Estimated by a model fitted to DFT

With surrogate r2SCAN+rVV10, we obtain for an AcCl3(10-10)/CaSb2O6(11-20) junction a separation work of 0.78 J m⁻².
With surrogate r2SCAN+rVV10, we obtain for the interface between Be(0001) and ZrO2(210) (polar orthorhombic hafnia type) (remark: this method failed a lab check: a work of adhesion's change between two substrates) an ideal work of separation (W_sep) of 1.19 J m⁻².
With surrogate r2SCAN+rVV10, we obtain for I4/mmm MoSi2(101) on C2/m CuAl(11-2) a separation work of 2.99 J m⁻².
With surrogate r2SCAN+rVV10, we obtain for a CrB(010)/RbO(001) junction (remark: this method failed a lab check: work of separation) a separation work of 0.49 J m⁻².
With surrogate r2SCAN+rVV10, we obtain for a V2AlC(0001)/ZrGe2(021) junction a separation work of 3.94 J m⁻².
Calculations on I4/mmm Rb2CaH4(001) on I-42m Ag2BaGeS4(001) with surrogate r2SCAN+rVV10 yield a separation work of 0.36 J m⁻².
With surrogate r2SCAN+rVV10, we obtain for a cubic TaN(100)/BaPd(111) junction a separation work of 1.32 J m⁻².
With surrogate r2SCAN+rVV10, we obtain for the interface between Ce(111) and rock salt-structured TiC(001) (remark: this method has passed no lab check, and failed one on pairs that react) an ideal work of separation (W_sep) of 2.63 J m⁻².
With surrogate r2SCAN+rVV10, we obtain for a CdBr2(0001) [4H polytype]/Rb2PbCl6(111) junction a separation work of 0.2 J m⁻².
Calculations on the interface between Be(0001) and HfO2(101) (tetragonal zirconia type) with surrogate r2SCAN+rVV10 (remark: this method failed a lab check: a work of adhesion's change between two substrates) yield an ideal work of separation (W_sep) of 1.19 J m⁻².
With surrogate r2SCAN+rVV10, we obtain for Cmcm YGe3(010) on Cmc21 BaZnF4(110) (remark: this method failed a lab check: work of separation) a separation work of 2.06 J m⁻².
With surrogate r2SCAN+rVV10, we obtain for a NiSi2(110)/K2S(110) junction (remark: this method failed a lab check: work of separation) a separation work of 0.75 J m⁻².